All values below are estimates from a machine-learned model of what the named method would give, not calculations or measurements. Some random noise has been added.

Note that the ML-estimated DFT-r2SCAN impurity-modified work of separation for the Al(111)/AlF3(01-12) boundary decorated with F at an areal density of 6.2 nm^-2 (remark: not checked against measurements) is 1.1 J m-2.
Note that the ML-estimated DFT-r2SCAN relaxed adhesion energy (work per area to split the interface, minimized over which surface keeps the impurity) for an interface holding C at 1/3 monolayer coverage between Cu3Au(111) and IrO2(110) (remark: not checked against measurements) is 1.3 J m-2.
The ML-estimated DFT-r2SCAN result for the relaxed work of separation (impurity left on the energetically preferred surface) of the interface between V(110) and rutile-structured TiO2(100) containing 8.6 Al atoms per square nanometre (remark: not checked against measurements) is about 1.5 J m-2.
Here the film-substrate work of separation (including relaxation, with the impurity remaining on the surface where it is more stable) for the Co(0001)/SrO-terminated SrTiO3(001) junction incorporating 4.0e14 S atoms per square centimetre (remark: this method failed a lab check: a work of adhesion's change between two substrates) is given by ML-estimated r2SCAN+rVV10 as about 0.5 J m-2.
For tetragonal zirconia-structured HfO2(101) covered first with an amount of S equivalent to 0.57 ML and then with CuPd(110) (remark: not checked against measurements), we find the ML-estimated DFT-r2SCAN relaxed separation work (lower of the values for leaving the impurity on the film or on the substrate) to be 0.3 J m-2.
What does ML-estimated r2SCAN+rVV10 give for the relaxed work of separation of Ir(111) on RuO2(110) with a sheet density of 7.7e14 S atoms per cm² between them (remark: this method has passed no lab check, and failed one on pairs that react)? 0.4 J m-2.
The value we adopt for the ML-estimated DFT-r2SCAN relaxed interfacial work of separation of MoSi2(001) covered first with H at a coverage of 0.64 ML and then with Ag(001) (remark: not checked against measurements) is 1.1 J m-2.
Our ML-estimated r2SCAN+rVV10 estimate of the interfacial work of separation for NiAl(110) in contact with NiSi(111) across an interface containing 5.3 atoms of S per square nanometre (remark: this method has passed no lab check, and failed one on pairs that react) is about 1.1 J m-2.
This section concerns a layer of W(110) on a substrate of NbO(110) with an amount of N equivalent to 0.57 ML sandwiched between them (remark: this method has passed no lab check, and failed one on pairs that react), whose work of separation after relaxation in ML-estimated r2SCAN+rVV10 is about 3.71 J m-2.
The interfacial work of separation that ML-estimated DFT-r2SCAN assigns to the Al(111)/SrF2(110) interface after the addition of Cl at 2.8 atoms per nm² (remark: not checked against measurements) is about 0.4 J m-2.
Based on ML-estimated r2SCAN+rVV10, the work of separation (relaxed, with the impurity staying on whichever surface gives the lower energy) for an overlayer of Os(0001) on Pd2Si(11-21) with B at an areal density of 9.4 nm^-2 at the buried interface (remark: this method has passed no lab check, and failed one on pairs that react) is estimated at 4.19 J m-2.
For the Sc(0001)/MgAl2O4(001) stack with F at 1 monolayer coverage between the layers (remark: this method failed a lab check: a work of adhesion's change between two substrates), the separation energy per unit area (after relaxation, impurity kept on the side that minimizes the energy) at the ML-estimated r2SCAN+rVV10 level of theory is 0.6 J m-2.
